Machine-learning estimates, not calculations

At the estimated HSE06 level, substitutional F on the O sublattice next to a Nb_Si substitution in α-quartz SiO2 shows a binding energy (positive if they attract) (F_O(0) + Nb_Si(0) → F_O–Nb_Si(0)) of 2.3 eV.

At the ML-predicted r2SCAN level, interstitially diffusing N, q = +1 in In2O3 [Ia-3] (bixbyite) shows a migration barrier of 1.69 eV.

At the ML-HSE06 level, the Hf_Ga substitutional defect with one Ge atom in place of a host Ga atom as its nearest neighbour in wurtzite GaN shows a defect-pair binding energy for Ge_Ga(+1) + Hf_Ga(+1) → Ge_Ga–Hf_Ga(+2) of -0.44 eV.

At the ML-estimated r²SCAN level, vanadium interstitial migration in ZrSiO₄ [I4₁/amd] (zircon-type, net charge 0) shows a migration barrier of 0.72 eV.

At the ML-estimated HSE06 level, a complex of fluorine substituting for nitrogen and strontium on the boron site in cubic BN (remark: shallow levels aren't counted) shows a (0/-1) level measured from the valence band maximum of 4.5 eV.

According to ML-estimated r2SCAN, B_int [+1] in YOF [R-3m] (rhombohedral) has an energy barrier for diffusion (excluding formation) of 1.07 eV.

According to ML-estimated r2SCAN, vacancy-assisted N on Ta sites (with V_Ta) in bcc Ta has a long-range migration barrier of 1.34 eV.

At the ML-predicted HSE06 level, a Co_i interstitial beside P replacing a La atom in hexagonal La2O3 shows a binding energy in the neutral charge state of 1.17 eV.